Machine-learning estimates for real and hypothetical materials (not calculations)

## Sr3(PO4)2 (R-3m), interstitial H
ML-DFT-HSE06 results
remark: further charges may be stable
(+1/0) charge transition level above the VBM: 4.79 eV

## Sc3Co2Zn (P4/mmm), (110) surface
ML-DFT-r2SCAN results
F adsorption energy (r2SCAN): -2.75 eV

## amorphous Ge<sub>0.38</sub>Si<sub>0.38</sub>Se<sub>0.24</sub>
ML-r2SCAN+rVV10 results
remark: a learned potential made the glass
density ρ: 4.10 g/cc

## amorphous Si<sub>0.76</sub>B<sub>0.14</sub>Ge<sub>0.1</sub>O<sub>1.93</sub>
ML-r2SCAN with HSE06's shift results
remark: a learned potential made the glass; this method failed a lab check
predicted E<sub>g</sub> (Tauc): 6.71 eV

## Hf3SnS8 (P63mc)
ML-r2SCAN+rVV10 results
hole effective mass m<sub>h</sub>*: 1.19 m0

## calcium vanadium selenide Ca<sub>2</sub>VSe<sub>4</sub> (I-42d)
ML-r2SCAN+U results
predicted E<sub>g</sub>: 0.51 eV

## NO<sub>2</sub>F (Fdd2), O<sub>F</sub>, at the allowed chemical potentials that minimize its formation energy
ML-r2SCAN+rVV10 with HSE06 band edges results
remark: further charges may be stable
defect formation enthalpy with the Fermi energy at midgap: 1.38 eV

## amorphous boron silicon oxynitride (Si/(B+Si) = 0.15, N/(N+O) = 0.27)
ML-r2SCAN+rVV10 results
remark: a learned potential made the glass
density ρ: 2.05 g/cc

## Pd<sub>2</sub>Se<sub>3</sub>S (C2/m)
ML-DFT-r2SCAN results
predicted E<sub>g</sub>: 0.00 eV

## RbGd<sub>6</sub>In<sub>2</sub>AgO<sub>13</sub> (P2<sub>1</sub>/c)
ML-DFT-r2SCAN results
remark: without LO-TO splitting
ω<sub>max</sub>(Γ): 633 cm⁻¹

## Cu-Zn compound Cu<sub>3</sub>Zn<sub>2</sub> (Fdd2)
ML-DFT-r2SCAN results
plasma energy: 7.35 eV

## Ag<sub>5</sub>SbSe<sub>3</sub>S (P1)
ML-DFT-r2SCAN results
predicted E<sub>g</sub>: 0.76 eV

## C<sub>9</sub>H<sub>12</sub>N<sub>2</sub>O<sub>7</sub>S (P-1)
ML-DFT-r2SCAN results
remark: without LO-TO splitting
ω<sub>max</sub>(Γ): 3374 cm⁻¹

## barium gold zinc nitride Ba<sub>6</sub>AuZn<sub>2</sub>N (P4/mmm)
ML-DFT-r2SCAN results
G: 12.7 GPa

## lanthanum cobalt tin antimonide La<sub>4</sub>CoSnSb (Cmcm), (0 1 1) facet
ML-RPBE results
OH adsorption energy (RPBE): -2.03 eV

## GeRu<sub>2</sub>O<sub>6</sub> (P4<sub>2</sub>/mnm), O<sub>Ge</sub>
ML-r2SCAN with HSE06 band edges results
remark: further charges may be stable
(0/−1) charge transition level above the VBM: 1.30 eV

## MgGe2S3 (R-3c)
ML-r2SCAN+rVV10 results
electron effective mass: 0.29 m0

## thallium chromium sulfide Tl<sub>3</sub>CrS<sub>4</sub> (Pnma)
ML-r2SCAN+rVV10 results
hole effective mass m<sub>h</sub>*: 1.21 m0

## calcium lanthanum nitride CaLa<sub>5</sub>N<sub>6</sub> (C2/m)
ML-DFT-PBEsol results
bulk elastic modulus: 122 GPa

## Fe-Co-Pd compound FeCo<sub>4</sub>Pd<sub>3</sub> (Im-3m)
ML-DFT-r2SCAN results
plasma energy: 6.33 eV

## KH (100) (Fm-3m)/TiO<sub>2</sub> (112) (I4<sub>1</sub>/amd) heterojunction
ML-r2SCAN+rVV10 with HSE06 band edges results
valence-band offset (KH minus TiO<sub>2</sub>): 3.05 eV

## FrCsNa<sub>4</sub>Hg<sub>4</sub>F<sub>14</sub> (C2/m)
ML-DFT-r2SCAN results
heat of formation: -2.26 eV/atom

## zinc calcium oxide Zn<sub>3</sub>CaO<sub>4</sub> (Pmn2<sub>1</sub>)
ML-DFT-r2SCAN results
remark: without LO-TO splitting
ω<sub>max</sub>(Γ): 556 cm⁻¹

## Ga<sub>0.7</sub>In<sub>0.3</sub>O<sub>1.09</sub>As<sub>0.27</sub> on a GaN substrate
ML-r2SCAN with hybrid band edges results
remark: a learned potential made the glass; this method failed a lab check
electron barrier height: -0.57 eV